Learned estimates of DFT results for materials that may not exist:

Within ML-r²SCAN+rVV10, VLi3Se4 (I-42m) is found to have a shear modulus of 8.2 GPa.
Ti2Sb2MoIr5 (P4/mmm) was studied in ML-r²SCAN, where its heat of formation equals -0.46 eV atom⁻¹.
Ce2AsO2 (P4_12_12) was studied in ML-PBEsol, where its incompressibility equals 95 GPa.
Within ML-r²SCAN with HSE06 band edges, antisite cadmium on the yttrium sublattice in Y2CdS4 (Pnma) (remark: further charges may be stable) is found to have an acceptor ionization energy (0/−) of 0.60 eV.
Within ML-r²SCAN, a dilute Ga solute in Al (P6_3/mmc) is found to have an enthalpy of dissolution of the solute from its elemental form of 0.36 eV.
Within ML-r²SCAN, the (010) surface of Ba3AsF3 (P2_1/m) (from the bulk band edges) is found to have an ionisation energy of 2.50 eV.
Cu2GaLaO2S2 (P4mm) was studied in ML-r²SCAN, where its static dielectric constant ε_0 equals 19.6.
monolayer α-In2Se3 (octahedral In down) supported on VSe2 was studied in ML-r²SCAN+rVV10, where its ideal work of separation (unrelaxed) equals 0.25 J/m^2.
The (331) surface of Bi8Ni8MoLa7 (F-43m) was studied in ML-r²SCAN, where its surface formation energy equals 0.92 J/m^2.
The (0001) surface of Hf5PtSb3 (P63/mcm) was studied in ML-r²SCAN, where its surface formation energy equals 1.40 J/m^2.
Cr(110) on KBr(001) (rock salt structure) was studied in ML-r²SCAN+rVV10 with HSE06 band edges, where its φ_Bn equals 1.41 eV.
Within ML-r²SCAN+rVV10, Hf2Th3Sb3 (Pnma) is found to have a shear modulus of 42.6 GPa.
Within ML-r²SCAN, Ir4Zr3Ca (R-3m) is found to have an estimated VBM–CBM gap of 0.00 eV.
a-Hf0.9Si0.1O2 on 4H-SiC was studied in ML-r²SCAN with hybrid band edges (remark: a learned potential made the glass; this method failed a lab check), where its conduction-band offset ΔE_c (Hf0.9Si0.1O2 relative to 4H-SiC) equals 1.08 eV.
Within ML-r²SCAN+rVV10 with HSE06 band edges, rock salt-structured KBr(001) with a Ru(0001) overlayer is found to have a φ_Bn of 2.16 eV.
Within ML-r²SCAN, Cu3Sn on a-ZrO2 (remark: a learned potential made the glass) is found to have a work of separation W_sep without relaxation of 0.51 J/m^2.
non-crystalline 52.7La2O3-47.3SiO2 (mol%) was studied in an ML model of a learned potential, where its mass density equals 5.30 g/cm^3.
The (10-10) surface of SnPtY (P-62m) was studied in ML-r²SCAN, where its surface formation energy equals 1.34 J/m^2.
Nitrogen replacing oxygen in HfSrO3 (Pnma) was studied in ML-r²SCAN with HSE06 band edges (remark: further charges may be stable), where its acceptor ionization energy (0/−) equals 2.22 eV.
S dissolved in Ni at 900 K was studied in ML-r²SCAN, where its grain-boundary segregation free energy ΔG_seg equals -1.19 eV.
Within ML-r²SCAN, Zr3Cu on amorphous SiO2 (remark: a learned potential made the glass) is found to have a work of separation W_sep without relaxation of 2.68 J/m^2.
Within ML-r²SCAN+rVV10, Au2Ta (I4/mmm) is found to have a heat of formation of -0.07 eV atom⁻¹.
Within ML-r²SCAN, LaAl3Ge3 (R-3) is found to have a shear modulus of 41.6 GPa.
Within ML-r²SCAN, Ga3Ca on amorphous Al2O3 (remark: a learned potential made the glass) is found to have a work of separation W_sep without relaxation of 1.61 J/m^2.
Within ML-r²SCAN, VNb5Ge5 (I222) is found to have an estimated VBM–CBM gap of 0.00 eV.
Within ML-r²SCAN+rVV10, non-crystalline 66.3HfO2-8.7Y2O3-14.1ZrO2-10.9SiO2 (mol%) (remark: a learned potential made the glass) is found to have a tensile modulus of 134 GPa.
Within ML-r²SCAN, non-crystalline 57.3TiO2-34.6ZrO2-8.1Ta2O5 (mol%) (remark: a learned potential made the glass) is found to have a static dielectric constant of 26.1.
Within ML-G0W0 with spin-orbit coupling, SnMgK2O4 (P2/m) is found to have an estimated VBM–CBM gap of 5.23 eV.
Within ML-r²SCAN+rVV10 with HSE06 band edges, monolayer ZrS3 supported on NbN(100) (remark: this method failed a lab check) is found to have a φ_Bn of 0.16 eV.
Within ML-r²SCAN, the (010) surface of PdY3O (Cmcm) is found to have a work function Φ of 3.14 eV.
Within ML-r²SCAN, Ge(111) with a NbNi3 overlayer is found to have an interface energy per unit area of 0.60 J/m^2.
Zn(SbF6)2 (P-1) (at 300 K) was studied in ML-r²SCAN+rVV10, where its isotope-pure lattice thermal conductivity (LTC) equals 1.70 W/m-K.